Machine-learning estimates, not calculations

hexagonal NbN(10-10)/GaSb(111)A by ML-estimated r2SCAN+rVV10 (remark: this method failed a lab check: work of separation) → ideal work of separation 0.78 J m-2
Pm-3n V3Sb(100) on R-3m Th3N4(0001) by ML-estimated r2SCAN+rVV10 (remark: this method failed a lab check: work of separation) → ideal work of separation 2.36 J m-2
ScNi₂(111)/AlInAs₂(001) [zincblende (100)] by ML-estimated r2SCAN+rVV10 (remark: this method failed a lab check: work of separation) → ideal work of separation 2.28 J m-2
SrAg₅(10-10)/Nb₆C₅(11-1) by ML-estimated r2SCAN+rVV10 → ideal work of separation 2.31 J m-2
HoTl(111)/Fe₃C(010) by ML-estimated r2SCAN+rVV10 → ideal work of separation 3.09 J m-2
Fm-3m Co(111) on Pm-3m Ni3Si(100) by ML-estimated r2SCAN+rVV10 → ideal work of separation 4.63 J m-2
Pnma LaLuO3(100) on P-3m1 Ba3MgNb2O9(11-20) by ML-estimated r2SCAN+rVV10 → ideal work of separation 2.13 J m-2
ZrTe₃(10-1)/MnPd(101) by ML-estimated r2SCAN+rVV10 → ideal work of separation 1.83 J m-2